Machine-learning estimates, not calculations

Calculations on PdSb2(100) (Pa-3) deposited on CuNbO3(110) (C2/m) with ML-r²SCAN+rVV10 (remark: this method failed a lab check: work of separation) yield an ideal work of separation of 0.65 J/m^2.
Calculations on LaMg2(100) (Fd-3m) deposited on ZrTe(10-10) (P-6m2) with ML-r²SCAN+rVV10 yield an ideal work of separation of 1.29 J/m^2.
Calculations on I4/mmm WSi2(001) on P63/mmc MoTe2(0001) with ML-r²SCAN+rVV10 (remark: this method failed a lab check: work of separation) yield an ideal work of separation of 0.62 J/m^2.
Calculations on FeNi3(111) (Pm-3m) deposited on Li2CeP2(0001) (P-3m1) with ML-r²SCAN+rVV10 (remark: this method failed a lab check: work of separation) yield an ideal work of separation of 2 J/m^2.
With ML-r²SCAN+rVV10, we obtain for In(101) (I4/mmm) deposited on Nb2Se9(010) (P-1) (remark: this method failed a lab check: work of separation) an ideal work of separation of 0.59 J/m^2.
With ML-r²SCAN+rVV10, we obtain for In(110) (I4/mmm) deposited on PdCu3(100) (Pm-3m) an ideal work of separation of 2.53 J/m^2.
With ML-r²SCAN+rVV10, we obtain for ZnS(0001)B (P63mc) deposited on Sr2NBr(0001) (R-3m) an ideal work of separation of 0.26 J/m^2.
With ML-r²SCAN+rVV10, we obtain for I41md TaAs(101) on I41md NbP(103) an ideal work of separation of 2.29 J/m^2.
With ML-r²SCAN+rVV10, we obtain for BaSnO3(110) (Pm-3m) deposited on LiF(100) (Fm-3m) an ideal work of separation of 0.52 J/m^2.
With ML-r²SCAN+rVV10, we obtain for CaBr2(110) (Pnnm) deposited on Cu2HgGeS4(110) (I-42m) an ideal work of separation of 0.36 J/m^2.
Calculations on FePt(001) (P4/mmm) deposited on ZnO(11-20) (P63mc) with ML-r²SCAN+rVV10 (remark: this method failed a lab check: work of separation) yield an ideal work of separation of 1.94 J/m^2.
Calculations on YGa2(0001) (P6/mmm) deposited on BiPO4(10-10) (P3121) with ML-r²SCAN+rVV10 (remark: this method failed a lab check: work of separation) yield an ideal work of separation of 2.53 J/m^2.
Calculations on WSi2(001) (I4/mmm) deposited on RbLuSe2(11-20) (R-3m) with ML-r²SCAN+rVV10 (remark: this method failed a lab check: work of separation) yield an ideal work of separation of 0.92 J/m^2.
With ML-r²SCAN+rVV10, we obtain for Au(111) (Fm-3m) deposited on Cu2CdSnTe4(101) (I-42m) (remark: this method failed a lab check: work of separation) an ideal work of separation of 1.17 J/m^2.
With ML-r²SCAN+rVV10, we obtain for P4/mmm NbIr(100) on Pmc21 AlGaN2(100) [wurtzite (11-20)] (remark: this method failed a lab check: work of separation) an ideal work of separation of 3.07 J/m^2.
With ML-r²SCAN+rVV10, we obtain for WSi2(110) (I4/mmm) deposited on LaMg(100) (Pm-3m) an ideal work of separation of 2.8 J/m^2.